Values estimated by a neural network for possibly hypothetical materials (not first-principles results):

[ML-r2SCAN+rVV10 with HSE06 band edges] Cu3Au(111)/scheelite-type SrMoO4(001): n-type Schottky barrier height = 1.06 eV
[ML-r2SCAN+rVV10 with HSE06 band edges] TiAl(101)/Pb-terminated tetragonal perovskite-type PbTiO3(100): n-type Schottky barrier height = 0.59 eV
[ML-r2SCAN+rVV10 with HSE06 band edges] Fe(110)/BN(0001) (layered boron nitride type): n-type Schottky barrier height = 2.75 eV
[ML-r2SCAN+rVV10 with HSE06 band edges] W(110)/scheelite-type PbWO4(101): n-type Schottky barrier height = 1.60 eV
[ML-r2SCAN+rVV10 with HSE06 band edges] Hf(0001)/fluorite-type SrF2(110): n-type Schottky barrier height = 2.34 eV
[ML-r2SCAN+rVV10 with HSE06 band edges] Sb(0001)/scheelite-type HfGeO4(001): n-type Schottky barrier height = 1.89 eV
[ML-r2SCAN+rVV10 with HSE06 band edges] Pb(111)/β-YF3-type YF3(001): n-type Schottky barrier height = 4.16 eV
[ML-r2SCAN+rVV10 with HSE06 band edges] Rh(001) on MgCO3(10−14) (calcite structure): n-type Schottky barrier height = 2.97 eV
[ML-r2SCAN+rVV10 with HSE06 band edges] Pd(001) on CaTiO3(100) (orthorhombic perovskite structure): n-type Schottky barrier height = 0.61 eV
[ML-r2SCAN+rVV10 with HSE06 band edges] Ta(110)/Ga2O3(010) (β-gallia type): n-type Schottky barrier height = 0.47 eV
[ML-r2SCAN+rVV10 with HSE06 band edges] La(001) on ScPO4(100) (zircon structure): n-type Schottky barrier height = 1.27 eV
[ML-r2SCAN+rVV10 with HSE06 band edges] Re(0001)/trigonal boria-type B2O3(01−11): n-type Schottky barrier height = 3.37 eV
[ML-r2SCAN+rVV10 with HSE06 band edges] RuAl(110)/orthorhombic perovskite-type LaInO3(001): n-type Schottky barrier height = 1.35 eV
[ML-r2SCAN+rVV10 with HSE06 band edges] Ta(110)/calcite-type CaCO3(10−14): n-type Schottky barrier height = 2.81 eV
[ML-r2SCAN+rVV10 with HSE06 band edges] Cu(001)/Si3N4(10−10) (α-silicon nitride type): n-type Schottky barrier height = 4.03 eV
[ML-r2SCAN+rVV10 with HSE06 band edges] RuAl(110)/SiC(110) (zinc blende type): n-type Schottky barrier height = 0.68 eV
[ML-r2SCAN+rVV10 with HSE06 band edges] Ru(0001)/andalusite-type Al2SiO5(001): n-type Schottky barrier height = 3.71 eV
[ML-r2SCAN+rVV10 with HSE06 band edges] Ru(0001)/rhombohedral perovskite-type LaAlO3(11−20): n-type Schottky barrier height = 1.77 eV
[ML-r2SCAN+rVV10 with HSE06 band edges] TiN(001)/β-YF3-type YF3(001): n-type Schottky barrier height = 2.89 eV
[ML-r2SCAN+rVV10 with HSE06 band edges] Sn(100)/spinel-type MgGa2O4(001): n-type Schottky barrier height = 1.48 eV
[ML-r2SCAN+rVV10 with HSE06 band edges] Nb(110)/X1 oxyorthosilicate-type La2SiO5(−101): n-type Schottky barrier height = 1.94 eV
[ML-r2SCAN+rVV10 with HSE06 band edges] Al(111) on C(111) (diamond structure): n-type Schottky barrier height = 3.90 eV
[ML-r2SCAN+rVV10 with HSE06 band edges] Ga(010)/B-type pentoxide-type Nb2O5(100): n-type Schottky barrier height = 0.27 eV
[ML-r2SCAN+rVV10 with HSE06 band edges] Zn(0001) on YF3(111) (β-YF3 structure): n-type Schottky barrier height = 4.01 eV
[ML-r2SCAN+rVV10 with HSE06 band edges] Cu3Au(111)/rock salt-type BaO(110): n-type Schottky barrier height = 1.08 eV
[ML-r2SCAN+rVV10 with HSE06 band edges] Bi(0001)/rock salt-type LiCl(110): n-type Schottky barrier height = 4.08 eV
[ML-r2SCAN+rVV10 with HSE06 band edges] Fe(110)/orthorhombic perovskite-type NaTaO3(120): n-type Schottky barrier height = 0.13 eV
[ML-r2SCAN+rVV10 with HSE06 band edges] Tl(0001)/lithiophosphate-type Li3PO4(010): n-type Schottky barrier height = 4.08 eV
[ML-r2SCAN+rVV10 with HSE06 band edges] CuPd(110)/rock salt-type KCl(110): n-type Schottky barrier height = 2.83 eV
[ML-r2SCAN+rVV10 with HSE06 band edges] Cr(110)/antifluorite-type Li2O(111): n-type Schottky barrier height = 4.99 eV
[ML-r2SCAN+rVV10 with HSE06 band edges] CuPd(110)/rock salt-type LiCl(001): n-type Schottky barrier height = 4.14 eV
[ML-r2SCAN+rVV10 with HSE06 band edges] Na(110) on CeO2(110) (fluorite structure): n-type Schottky barrier height = 0.69 eV